Estimates for ideal, clean interfaces

## CuAu (101) on a NiO (100) substrate
ML-predicted r2SCAN+rVV10 results
remark: this method failed a lab check: work of separation
ideal work of separation: 1.28 J/m²

## P4/mbm YB4(100) on I222 Ag2BaSnSe4(010)
ML-predicted r2SCAN+rVV10 results
remark: this method failed a lab check: work of separation
ideal work of separation: 1.96 J/m²